# Predictions of a model fitted to DFT for materials that may not exist (not calculations)

monolayer WSSe (Se side down) on Ru(10-11) by ML-r²SCAN+rVV10 → unrelaxed W_sep 1.3 J/m^2
monolayer bismuth telluride/gold (110) interface by ML-r²SCAN+rVV10 → unrelaxed W_sep 0.9 J/m^2
monolayer zirconium diselenide/titanium nitride (100) interface by ML-r²SCAN+rVV10 → unrelaxed W_sep 1.0 J/m^2
monolayer BiOBr on HfSiS by ML-r²SCAN+rVV10 → unrelaxed W_sep 0.2 J/m^2
monolayer hafnium diselenide/tantalum (100) interface by ML-r²SCAN+rVV10 → unrelaxed W_sep 2.2 J/m^2
monolayer tungsten disulfide/iridium ditelluride interface by ML-r²SCAN+rVV10 → unrelaxed W_sep 0.3 J/m^2
monolayer antimony telluride/antimony (01-12) interface by ML-r²SCAN+rVV10 → unrelaxed W_sep 0.4 J/m^2
monolayer zirconium disulfide/PtTe interface by ML-r²SCAN+rVV10 → unrelaxed W_sep 0.3 J/m^2
monolayer indium monoselenide/tantalum nitride (110) interface by ML-r²SCAN+rVV10 → unrelaxed W_sep 4.0 J/m^2
monolayer bismuth oxybromide/indium (001) interface by ML-r²SCAN+rVV10 → unrelaxed W_sep 0.3 J/m^2
monolayer bismuth selenide/iridium ditelluride interface by ML-r²SCAN+rVV10 → unrelaxed W_sep 0.3 J/m^2
monolayer WSSe (S side down)/Cu3Au (111) interface by ML-r²SCAN+rVV10 → unrelaxed W_sep 0.7 J/m^2
monolayer indium monoselenide/iridium (110) interface by ML-r²SCAN+rVV10 → unrelaxed W_sep 2.1 J/m^2
monolayer bismuth oxybromide/palladium (100) interface by ML-r²SCAN+rVV10 → unrelaxed W_sep 0.8 J/m^2
monolayer titanium trisulfide/ruthenium (10-10) interface by ML-r²SCAN+rVV10 → unrelaxed W_sep 4.4 J/m^2
monolayer PdS2 on graphite by ML-r²SCAN+rVV10 → unrelaxed W_sep 0.3 J/m^2
monolayer molybdenum ditelluride/palladium (110) interface by ML-r²SCAN+rVV10 → unrelaxed W_sep 1.7 J/m^2
monolayer arsenene/lead (111) interface by ML-r²SCAN+rVV10 → unrelaxed W_sep 0.4 J/m^2
monolayer hafnium disulfide/vanadium nitride (100) interface by ML-r²SCAN+rVV10 → unrelaxed W_sep 0.8 J/m^2
monolayer BiOBr on Cu3Au(111) by ML-r²SCAN+rVV10 → unrelaxed W_sep 0.4 J/m^2
monolayer α-In2Se3 (tetrahedral indium down)/scandium (0001) interface by ML-r²SCAN+rVV10 → unrelaxed W_sep 6.2 J/m^2
monolayer PdSe2 on Ag(111) by ML-r²SCAN+rVV10 → unrelaxed W_sep 1.0 J/m^2
monolayer Bi2Te3 on Pd(111) by ML-r²SCAN+rVV10 → unrelaxed W_sep 1.9 J/m^2
monolayer WSSe (S side down)/palladium ditelluride interface by ML-r²SCAN+rVV10 → unrelaxed W_sep 0.3 J/m^2